Mg17Al11Pb (space group P23)
functional: ML-r2SCAN
small-sphere absorption in water over the 700–1350 nm range: 1.87 μm²/μm³

SnTaSe2 (space group P63/mmc)
functional: ML-r2SCAN
small-sphere absorption in water over the 700–1350 nm range: 7.27 μm²/μm³